a-SiO2/(Ce,Ti)Ox/a-HfO2 (Ce:Ti = 50:50 in the interlayer) was studied in ML-r²SCAN (remark: a learned potential made the glass; this method failed a lab check; the HfO2 is largely crystalline), where its Vth change equals -0.388 V.

Within ML-r²SCAN+rVV10, amorphous Hf0.71Mg0.22Zr0.07O1.78 (remark: a learned potential made the glass) is found to have a formation energy relative to the pure elements of -3.60 eV/atom.

Within ML-r²SCAN, Fe2BeAl3 (Fd-3m, cubic) is found to have a plasma frequency of 1.76 eV.

Within ML-r²SCAN, Cs2In2O3S (C2) is found to have a r2SCAN high-frequency relative permittivity of 3.63.

A neutral Sc vacancy (V_Sc) in ScSbTe3 (R3m, rhombohedral) (in the scandium-rich limit) was studied in ML-r²SCAN+rVV10, where its formation energy equals 5.03 eV.

The (11-21) facet of Na2GeTeO6 (P-31c, trigonal) (from the bulk band edges) was studied in ML-r²SCAN, where its VBM depth below vacuum equals 7.18 eV.

Within ML-HSE06, the (-111) surface of C12H15N2O4Re (P-1) (from the bulk band edges) is found to have a VBM depth below vacuum of 6.18 eV.

Within ML-r²SCAN, RbSrInO3 (Cmcm, orthorhombic) is found to have a r2SCAN high-frequency relative permittivity of 3.34.

CdSiAs2 (110) covered by Sn (110), lattice match 2 was studied in ML-r²SCAN+rVV10 with HSE06 band edges (remark: this method failed a lab check), where its Schottky barrier height for electrons equals 0.76 eV.

The (001) facet of BaAg2GeS4 (I222, orthorhombic) was studied in ML-RPBE, where its Ead of H using RPBE equals 0.99 eV.

Within an ML model of the study of a defect (r²SCAN+rVV10, against HSE06's band edges), Mg on In's site in InP (F-43m) (remark: further charges may be stable) is found to have a defect formation energy at mid-gap under the most favorable growth conditions of 0.47 eV.

Within ML-r²SCAN, a neutral Ga vacancy (V_Ga) in Nd8Sc3Ga26Pd3 (I222, orthorhombic) (in the gallium-rich limit) is found to have a formation energy of 0.79 eV.

DyAl4CdFeB11 (I4/mmm, tetragonal) was studied in ML-r²SCAN, where its bulk modulus B0 equals 175 GPa.

FeCoNi3P2S3O8 (P-1, triclinic) was studied in ML-r²SCAN+U, where its bulk modulus B0 equals 80 GPa.

Nb3ZnGa2 (P4/mmm, tetragonal) was studied in ML-r²SCAN, where its formation energy per atom equals -0.26 eV/atom.

Within ML-r²SCAN, LaSc2Mg (P4mm, tetragonal) is found to have a formation energy per atom of 0.02 eV/atom.

BaYGa (P4/nmm) was studied in ML-r²SCAN, where its shear modulus equals 15.9 GPa.

the Ir (001)/NiSi (111) (MnP type) interface was studied in ML-r²SCAN+rVV10 (remark: this method failed a lab check), where its interfacial work of separation equals 4.88 J m-2.

C7H7CoNSe6 (C2/c) was studied in ML-r²SCAN+rVV10, where its shear modulus equals 6.8 GPa.

Within ML-r²SCAN with HSE06 band edges, Ca-site La (La_Ca) in olivine-type Ca2SiS4 (remark: further charges may be stable) is found to have a (+/0) donor level above the valence band of 3.45 eV.

Zr6Sb3CCl4 (F-43m) was studied in ML-r²SCAN+D4, where its shear modulus equals 27.7 GPa.

Within ML-r²SCAN, the (001) facet of Mn2CoN3 (C2/c, monoclinic) is found to have a surface formation energy of 1.19 J m-2.

Within ML-r²SCAN+rVV10, the (20-1) facet of Nb3Ge5As (C2, monoclinic) is found to have a workfunction of 4.46 eV.

Within ML-r²SCAN+rVV10 with HSE06 band edges, single-layer MoS2 contacted by PdBi2 (remark: this method failed a lab check) is found to have a Schottky barrier height for electrons of 0.24 eV.